| crystal | symmetry | functional | estimated band gap [eV] |
|---|---|---|---|
| Ag<sub>2</sub>AlBTe<sub>4</sub> | I-4 | ML-DD-r²SCANH with spin-orbit coupling | 2.02 |
| MgGa<sub>4</sub>S<sub>7</sub> | Pmn2<sub>1</sub> | ML-HSE06 | 3.56 |